# Estimates from a network trained on simulations for materials that may not exist

At the ML-r2SCAN with HSE06 band edges level, ZrZn/4H-SiC(000-1) (remark: this method failed a lab check) shows an electron barrier height of 1.54 eV.

According to an ML model of a dielectric-dependent hybrid + SOC, a β-(In0.125Ga0.875)2O3/β-(Al0.375Ga0.625)2O3 heterostructure, pseudomorphic on β-Al0.5In0.25Ga1.25O3(010) (remark: this method failed a lab check) has a valence band offset ΔE_v (positive if lower in the second layer) of -0.07 eV.

According to ML-HSE06 hybrid DFT, interstitial H in Cu5(BO3)Se (C2/m) (remark: further charges may be stable) has a (0/-1) charge transition level above the VBM of 0.94 eV.

At the ML model of a dielectric-dependent hybrid + SOC level, a BaHf0.75Ti0.25O3/LaScO3 heterostructure, pseudomorphic on LaSc0.25In0.75O3(001) (remark: this method failed a lab check) shows a valence band offset ΔE_v (positive if lower in the second layer) of -0.12 eV.

At the ML-r2SCAN meta-GGA level, MgPd4Ag3 (I4/mmm, no. 139) shows a predicted VBM–CBM gap of 0.00 eV.

At the ML-HSE06 hybrid DFT level, an O vacancy defect in Y2MnO5 (C2/m, no. 12) (remark: further charges may be stable) shows a (+1/0) charge transition level above the VBM of 2.44 eV.

According to ML-r2SCAN+rVV10, CsReHfN4 (P-3m1, no. 164) has a predicted VBM–CBM gap of 2.10 eV.

According to ML-r2SCAN meta-GGA, NiYO2 (Ibam, no. 72) has a predicted VBM–CBM gap of 0.14 eV.

According to ML-r2SCAN+rVV10, the KrF2(112) (I4/mmm)/Na2S(111) (Fm-3m) interface (remark: this method failed a lab check) has a W_sep of 1.16 J m-2.

According to ML-r2SCAN meta-GGA, NiRhPd2 (Cm) has a modulus of rigidity of 75 GPa.

According to ML-r2SCAN+rVV10, Pd(001)/RhSi(110) (FeSi type) (remark: this method failed a lab check) has a W_sep of 3.86 J m-2.

According to ML-r2SCAN+rVV10, P63/mmc GaS(0001) on P4/nmm LaOF(101) (remark: this method failed a lab check) has a W_sep of 0.31 J m-2.